Crystal  Theory  Remark  Result
Fddd TiSi2(010) on R-3m GeSb2Te4(0001)  ML-r2SCAN+rVV10  this method failed a lab check  work of separation 0.80 J/m2
P in Cu at 750 K  ML-DFT-r2SCAN  -  ΔG_seg at grain boundaries -0.84 eV